# Estimates from a network trained on simulations for materials that may not exist (not simulated directly)

We ran ML-r2SCAN+U on the (111) surface of BaRa3Ca2O6 (barium radium calcium oxide) (Fddd) and found that its surface energy is 0.53 J m-2.
When the (13-1) surface of NaTc2Au3O6 (C2/m) is calculated with ML-r2SCAN meta-GGA, the surface energy is 0.91 J m-2.